These calculated values have been blurred a little, so none is exact

Compound	Space group	System	Functional	Remark	Result
HfO2	Pca21	Al on Hf's site next to Sc on Hf's site	approximate HSE06	-	association energy ((Al_Hf-Sc_Hf)′′ from Al_Hf′ + Sc_Hf′, positive if bound) -0.32 eV
theta-Al2O3	C2/m	vacancy–H complex (V_Al–H_i)	approximate HSE06	v_Al(-3) may not be converged	association energy ((V_Al-H_i)′′ from V_Al′′′ + H_i^•, positive if bound) 3.72 eV
alpha-quartz SiO2	P3221	As–B complex (As_Si–B_Si)	approximate HSE06	-	association energy (Fermi level at the valence band maximum, positive if bound) -0.14 eV
4H-SiC	-	Cl–P complex (Cl_C–P_Si)	approximate HSE06	-	association energy ((Cl_C-P_Si)^× from Cl_C′ + P_Si^•, positive if bound) 1.47 eV
Ga1 N1	-	B–N complex (B_Ga–N_i)	approximate HSE06	-	association energy ((B_Ga-N_i)^••• from B_Ga^• + N_i^••, positive if bound) 1.74 eV
diamond (C)	-	Al–H complex (Al_C–H_i)	approximate HSE06	-	association energy ((Al_C-H_i)′′ from Al_C′ + H_i′, positive if bound) -1.38 eV